Learned estimates of DFT results for materials that may not exist

- GeTaAlOx glass (Ge:Ta:Al = 52:39:9): ML-r2SCAN+rVV10 (remark: a learned potential made the glass) density 5.33 g cm⁻³
- C14H26N2O8 [C2], (31-1) surface: an ML model of the study of adsorption in HSE06+D4 (starting from r2SCAN's structures) energy of adsorption of OH from the D4-corrected HSE06 hybrid functional 1.56 eV
- ordered Sc₀.₈Al₀.₂N(0001) surface [P3m1]: an ML model of the study of adsorption in HSE06 (starting from r2SCAN's structures) hybrid-DFT (HSE06) adsorption energy for *H -0.46 eV
- Pm-3m SrZrO3(100) on Fd-3m Ge(110), fit 4: ML-r2SCAN+rVV10 with HSE06 band edges valence band discontinuity ΔE_v (positive if higher in SrZrO₃) -3.08 eV
- Cu(111)/BeO(101̄0) stack: ML-r2SCAN+rVV10 with HSE06 band edges Schottky barrier height for electrons 5.34 eV
- Sr3Zn8In3 [Immm], (013) surface: ML-r2SCAN meta-GGA surface formation energy 0.76 J/m²
- Hf3ZrN2 [Pm]: ML-r2SCAN+rVV10 heat of formation -1.41 eV/atom
- SrTa₂Nb₂O₆ [P4/mmm]: ML-r2SCAN meta-GGA heat of formation -2.65 eV/atom
- Hf₂LuN₃(001) surface [I4/mmm]: ML-r2SCAN meta-GGA r²SCAN adsorption energy of F -2.79 eV
- Ti₅Mo(010) surface [Cmmm]: ML-r2SCAN meta-GGA workfunction 4.33 eV
- crystalline OsRh on amorphous ZrO2: ML-r2SCAN meta-GGA (remark: a learned potential made the glass; this method failed a lab check) effective work function (EWF) 4.76 eV
- non-crystalline Fe–Zr–Y–Si (64 at.% Fe, 21 at.% Zr, 5 at.% Y and 10 at.% Si): ML-r2SCAN meta-GGA (remark: a learned potential made the glass; the modulus is about 15% above a fully relaxed glass's) Young's modulus 112 GPa
- La(111) on LiNbO3(11−20) (lithium niobate structure): ML-r2SCAN+rVV10 with HSE06 band edges Schottky barrier height for electrons 0.58 eV
- CdS₀.₁₈₇₅Se₀.₈₁₂₅/GaAs₀.₇₅Sb₀.₂₅ heterojunction on a (001) GaSb substrate: ML-HSE06 + SOC (remark: this method failed a lab check) valence band discontinuity ΔE_v (positive if higher in CdS₀.₁₈₇₅Se₀.₈₁₂₅) -1.26 eV
- TiTaOx glass (Ti:Ta = 66:34): ML-r2SCAN+rVV10 (remark: a learned potential made the glass) density 5.50 g cm⁻³
- Pd₂AgNb₂Ga [Pmc2₁]: ML-r2SCAN meta-GGA G 50 GPa
- Sr₂Pt₃O₈(011̄) surface [P1]: ML-r2SCAN meta-GGA ionization potential 4.34 eV
- Ir [Fm-3m], dilute Ba solute: ML-r2SCAN meta-GGA enthalpy of dissolution of the solute from its elemental form 5.51 eV
- single-layer MoTe₂ contacted by Au(100): ML-r2SCAN+rVV10 with HSE06 band edges (remark: this method failed a lab check) Schottky barrier height for electrons 0.65 eV
- CaZrSb₂ [R3̄m]: ML-r2SCAN+rVV10 G 34.8 GPa
- TaYOx glass (Ta:Y = 67:33): ML-r2SCAN meta-GGA (remark: a learned potential made the glass) DC dielectric constant 18.8
- Pnma NaMgF₃(010) deposited on P2/c InNbO₄(110): ML-r2SCAN+rVV10 with HSE06 band edges valence band discontinuity ΔE_v (positive if higher in NaMgF₃) -2.00 eV
- single-layer Bi₂Se₃ contacted by Ru(101̄1): ML-r2SCAN+rVV10 with HSE06 band edges (remark: this method failed a lab check) Schottky barrier height for electrons -0.52 eV
- Hg0.3125Cd0.6875Te/MgS0.125Te0.875 on MgTe(001): ML-HSE06 + SOC (remark: this method failed a lab check) valence band discontinuity ΔE_v (positive if higher in Hg₀.₃₁₂₅Cd₀.₆₈₇₅Te) 0.86 eV
- In₀.₈₁₂₅Ga₀.₁₈₇₅As₀.₅₆₂₅P₀.₄₃₇₅/GaAs heterojunction on a (001) InP substrate: ML-HSE06 + SOC (remark: this method failed a lab check) conduction band discontinuity ΔE_c (positive if higher in GaAs) 0.14 eV
- InAlSb2 [I-42d], Al and In on each other's sites, charge: 0: ML-r2SCAN+rVV10 E_f (close antisite pair) 0.07 eV
- interface between crystalline Zr₃AlC₄ and amorphous HfO₂, interfacial oxygen 4.5 nm⁻²: ML-r2SCAN meta-GGA (remark: a learned potential made the glass) unrelaxed work of adhesion 3.39 J/m²
- ThMgAsN [P4/nmm]: ML-HSEsol heat of formation -1.47 eV/atom
- Ni [I-43m], dilute La solute: ML-r2SCAN meta-GGA enthalpy of dissolution of the solute from its elemental form 1.88 eV
- Ti2Ga on diamond(110): ML-r2SCAN with HSE06 band edges (remark: this method failed a lab check) Schottky barrier height for electrons 4.29 eV
- GeIrSe [P2₁], F substitutional on Se (F(Se)): ML-r2SCAN with HSE06 band edges (remark: further charges may be stable) (+/0) thermodynamic transition level above the valence band edge 0.55 eV
- tantalum lanthanum oxide glass (La/(Ta+La) = 0.05): ML-r2SCAN+rVV10 (remark: a learned potential made the glass) Young's modulus 90 GPa